Compound	Functional	Remark	Conduction band lineup (second layer measured from the first layer) [eV]
Al0.5625Ga0.4375Sb/In0.4375Al0.4375Ga0.125As, strained to InP (001)	ML-HSE06 + SOC	this method failed a lab check	-0.48
In0.6875Ga0.3125As/In0.3125Ga0.6875As, strained to GaAs (110)	ML-HSE06 + SOC	this method failed a lab check	0.20
InAs0.0625P0.9375/In0.75Ga0.25As, strained to InP (001)	ML-HSE06 + SOC	this method failed a lab check	-0.40
Mg0.1875Zn0.8125O/AlN, strained to GaN (0001)	ML-HSE06 + SOC	this method failed a lab check	1.48
Al0.6875Ga0.3125Sb/GaP0.0625Sb0.9375, strained to GaSb (110)	ML-HSE06 + SOC	this method failed a lab check	-0.53
Al0.25Ga0.75As0.875Sb0.125/In0.5Al0.3125Ga0.1875As0.875P0.125, strained to In0.75Al0.25As0.1875P0.8125 (001)	ML-HSE06 + SOC	this method failed a lab check	-0.12
In0.8125Ga0.1875As0.9375Sb0.0625/In0.0625Ga0.9375As0.5625Sb0.4375, strained to InP (001)	ML-HSE06 + SOC	this method failed a lab check	0.52
In0.75Al0.25As0.9375P0.0625/Al0.875Ga0.125As0.0625Sb0.9375, strained to In0.75Al0.25As0.1875P0.8125 (001)	ML-HSE06 + SOC	this method failed a lab check	0.58
In0.3125Ga0.6875As0.3125Sb0.6875/In0.8125Al0.1875As, strained to InAs0.1875P0.8125 (001)	ML-HSE06 + SOC	this method failed a lab check	-0.35
InAs0.75P0.25/Hg0.0625Zn0.375Mg0.5625Se0.8125Te0.1875, strained to InAs (110)	ML-HSE06 + SOC	this method failed a lab check	0.77
In0.8125Al0.1875As/CdS0.4375Se0.5625, strained to AlSb (001)	ML-HSE06 + SOC	this method failed a lab check	0.12
AlAs0.125Sb0.875/AlAs0.0625Sb0.9375, strained to In0.125Al0.875Sb (001)	ML-HSE06 + SOC	this method failed a lab check	0.06